Properties predicted by machine learning for possibly hypothetical materials (not first-principles results):

ML-DFT (r2SCAN) predicts that an AlCr₃/amorphous HfSiO₄ gate stack, interfacial oxygen 2 nm⁻² (remark: a learned potential made the glass; this method failed a lab check) has an effective work function of 4.29 eV.

ML-DFT (r2SCAN) predicts that amorphous SiO₂/HfO₂ with a mixed-oxide dipole layer (75% Ho, 25% Gd) (remark: a learned potential made the glass; this method failed a lab check; the HfO2 is largely crystalline) has a shift in threshold voltage of -0.367 V.

ML-DFT (r2SCAN) predicts that the Ga₁₂Mn (100) surface (Im-3) has an E_vac − EF of 4.27 eV.

ML-DFT (r2SCAN) predicts that K2CaRhF9 (C2/c) (remark: without LO-TO splitting) has a highest Γ-point phonon frequency of 629 cm-1.

ML-r2SCAN+U and HSE06 gives AlZn₂BO₆ (P1) a static dielectric constant of 8.5.

ML-DFT (r2SCAN) predicts that Sn₃Cd₂O₈ (R-3m) has an optical dielectric constant calculated with r2SCAN of 3.95.

ML-r2SCAN with hybrid band edges predicts that amorphous Y₀.₉Al₀.₁O₁.₂₉N₀.₁₄/SiGe₃ (remark: a learned potential made the glass; this method failed a lab check) has a conduction band offset (CBO, Y₀.₉Al₀.₁O₁.₂₉N₀.₁₄ relative to SiGe₃) of 2.04 eV.

ML-r2SCAN+rVV10 gives KBTe₄ (P4/nbm) (at 300 K) a lattice contribution to thermal conductivity in the isotopically pure limit of 0.94 W/m·K.